ML-r2SCAN+rVV10 gives Cu(001) on CaZrO3(001) (orthorhombic perovskite structure) an interface distance d_int of 1.79 Å.

ML-r2SCAN meta-GGA predicts that Ca2Mg2NiSn7 in P2/m has a volume-specific absorption cross-section σ_abs/V of a small sphere in H₂O (400–700 nm) of 14.2 μm²/μm³.